Neural-network predictions for known or invented materials (not first-principles results).

ML-r2SCAN+rVV10 with HSE06 band edges gives P63mc GaN(11-20) on C2/c ZrMo2O8(20-1) a valence band discontinuity ΔE_v (positive if higher in GaN) of 1.88 eV. ML-r2SCAN+U gives Ca3HfW12O32 (C2/m) an estimated bandgap energy of 1.47 eV. ML-r2SCAN meta-GGA gives Ba18Ra12P10S15 (C2/m) (at 300 K) an isotopically pure lattice thermal conductivity of 1.40 W m-1 K-1. ML-r2SCAN+rVV10 gives amorphous titanium tin oxide (Ti0.76Sn0.24O2) (remark: a learned potential made the glass) a formation energy per atom of -2.95 eV per atom. ML-r2SCAN meta-GGA gives tetragonal Fe2O(PO4) (I4_1/amd, No. 141) (remark: without LO-TO splitting) a highest phonon wavenumber at q = 0 (without LO–TO splitting) of 1041 1/cm. ML-r2SCAN+rVV10 with HSE06 band edges gives cubic KMgF3(100)/cubic TiCoSb(110) a valence band discontinuity ΔE_v (positive if higher in KMgF3) of -5.88 eV. ML-HSE06 hybrid DFT gives triclinic Sr2Zn7Br18 (P-1, No. 2) an ε_inf of 3.28. ML-r2SCAN meta-GGA predicts that AlRh deposited on HfO2, with 2 O/nm² at the interface (remark: a learned potential made the glass) has a W_sep (unrelaxed) of 3.12 J/m^2. ML-HSE06 hybrid DFT gives the (110) surface of CeNbO4 (C2/c) (from the bulk band edges) an IP of 3.87 eV. ML-r2SCAN+rVV10 predicts that CsRb3O2 (Pn-3m) has an electron band mass of 0.37 mₑ. ML-HSE06 + spin-orbit coupling gives a Sn0.09375Ge0.90625/Hg0.3125Zn0.6875S0.875Se0.125 heterostructure on GaAs(110) (remark: this method failed a lab check) a valence band discontinuity ΔE_v (positive if higher in Ge0.90625Sn0.09375) of 1.76 eV. ML-r2SCAN meta-GGA gives crystalline TiZrC2 deposited on ZrO2, with 7 O/nm² at the interface (remark: a learned potential made the glass) a W_sep (unrelaxed) of 3.27 J/m^2.